Machine-learning estimates, not calculations

Calculations on hexagonal TaSi2(10-11) on top of trigonal BeF2(10-10) with ML-r2SCAN+rVV10 (remark: this method failed a lab check: work of separation) yield an interfacial work of separation of 0.68 J/m2.
With ML-r2SCAN+rVV10, we obtain for tetragonal CuInS2(110) on top of monoclinic BiVO4(11-1) an interfacial work of separation of 0.55 J/m2.
With ML-r2SCAN+rVV10, we obtain for tetragonal TiAl3(001) on top of hexagonal HfB2(11-20) an interfacial work of separation of 4.19 J/m2.
Calculations on fcc Ni(100) on top of cubic YH2(111) with ML-r2SCAN+rVV10 yield an interfacial work of separation of 2.73 J/m2.
Calculations on cubic SrZrO3(100) on top of tetragonal BaO2(001) with ML-r2SCAN+rVV10 yield an interfacial work of separation of 0.8 J/m2.
Calculations on cubic YPd3(100) on top of WC-type MoP(0001) with ML-r2SCAN+rVV10 yield an interfacial work of separation of 4.21 J/m2.
Calculations on trigonal Te(10-10) on top of orthorhombic InS(010) with ML-r2SCAN+rVV10 yield an interfacial work of separation of 0.25 J/m2.
With ML-r2SCAN+rVV10, we obtain for CsCl-type ThTe(110) on top of rhombohedral B6As(10-11) (remark: this method failed a lab check: work of separation) an interfacial work of separation of 2.69 J/m2.
Calculations on R-3m NaHF2(11-20) on Pnma GeSe(100) with ML-r2SCAN+rVV10 yield an interfacial work of separation of 0.27 J/m2.
Calculations on CaCu5-type ThIr5(10-10) on top of cubic LuMg(110) with ML-r2SCAN+rVV10 yield an interfacial work of separation of 4.75 J/m2.
Calculations on cubic ErNiSb(110) on top of cubic Tm2O3(110) with ML-r2SCAN+rVV10 yield an interfacial work of separation of 1.73 J/m2.
With ML-r2SCAN+rVV10, we obtain for P63/mmc AlTi4N3(0001) on Pm-3m NbRh3(110) an interfacial work of separation of 5.26 J/m2.
Calculations on orthorhombic IrGe(001) on top of fcc Pd(111) with ML-r2SCAN+rVV10 yield an interfacial work of separation of 3.41 J/m2.
Calculations on antifluorite Li2O(111) on top of cubic BP(111)A with ML-r2SCAN+rVV10 yield an interfacial work of separation of 1.72 J/m2.
With ML-r2SCAN+rVV10, we obtain for fcc Pb(100) on top of trigonal GeO2(10-11) (remark: this method failed a lab check: work of separation) an interfacial work of separation of 1.14 J/m2.
Calculations on fcc Al(110) on top of tetragonal NbP(101) with ML-r2SCAN+rVV10 yield an interfacial work of separation of 2.38 J/m2.